Estimated by a model fitted to DFT

1. ScAl₃C₃ (0001) covered by Al (100): estimated r2SCAN+rVV10 (remark: this method failed a lab check: work of separation) work of separation per unit area 1.39 J m⁻²
2. GaAs (111)B covered by Ti₄O₅ (100): estimated r2SCAN+rVV10 (remark: this method failed a lab check: work of separation) work of separation per unit area 2.07 J m⁻²
3. FeRh (100) covered by ZrN (100): estimated r2SCAN+rVV10 work of separation per unit area 3.09 J m⁻²
4. I-42d AgInTe2(110) on F-43m HfPdSn(110): estimated r2SCAN+rVV10 work of separation per unit area 1.97 J m⁻²
5. CaGa₂As₂ (101̄4) covered by SrSn (001): estimated r2SCAN+rVV10 (remark: this method failed a lab check: work of separation) work of separation per unit area 0.8 J m⁻²
6. In (101) on an Y-terminated aluminium diboride-type YB₂ (112̄1) substrate: estimated r2SCAN+rVV10 (remark: this method has passed no lab check, and failed one on pairs that react) interface separation energy 1.82 J m⁻²
7. Fm-3m ThGe(100) on Fd-3m LaMg2(100): estimated r2SCAN+rVV10 work of separation per unit area 1.71 J m⁻²
8. Pb (001) on a HfO₂ (111) (baddeleyite type) substrate: estimated r2SCAN+rVV10 (remark: this method failed a lab check: a work of adhesion's change between two substrates) interface separation energy 0.45 J m⁻²